Y3GaGe3 (Imm2) was studied in ML-r2SCAN meta-GGA, where its RMS Fermi velocity equals 4.96 ×10⁵ m/s.